Surrogate-model predictions for materials that may not exist (not first-principles results)

Calculations on LiBaNbTe4 [No. 82] (at 300 kelvin) with ML-r2SCAN+rVV10 yield a median speed (heat carriers) of 1.25 km/s.
Calculations on ZrPbO4 [No. 65] (at 300 kelvin) with ML-DFT (r2SCAN) yield a median speed (heat carriers) of 3.11 km/s.